ML-DFT (r2SCAN) predicts that Al2Au3 in P-3m1, trigonal has a bulk modulus of 129 GPa. ML-DFT (r2SCAN) predicts that RhAuPd4 in C2/m, monoclinic has a bulk modulus of 184 GPa. ML-r²SCAN+rVV10 gives TlHg5Rb9Te5 in P1, triclinic a bulk modulus of 14.3 GPa. ML-r²SCAN+rVV10 predicts that ZrK2OSe in P63/mmc, hexagonal has a bulk modulus of 37.0 GPa. ML-DFT (r2SCAN) predicts that ScLi2Si2 in P-1, triclinic has a bulk modulus of 61 GPa. ML-r²SCAN+rVV10 gives Zr15Zn2AlP2 in R-3m a bulk modulus of 111 GPa. ML-DFT (r2SCAN) gives Bi5Ag4O12Cl4 in P4/n, tetragonal a bulk modulus of 65 GPa. ML-DFT (r2SCAN) predicts that InAg5Ca in P2/m, monoclinic has a bulk modulus of 74 GPa.